# Estimates from a network trained on simulations for materials that may not exist (not first-principles results)

ML-r²SCAN+rVV10 shifted to the HSE06 gap predicts that HfZr2Cl6 (Cm) has an α at 589 nm (direct transitions only) of 11.7 per μm.
ML-r2SCAN predicts that NbPNi6 (Pmm2) has a reflectivity at 633 nm of 57.4 %.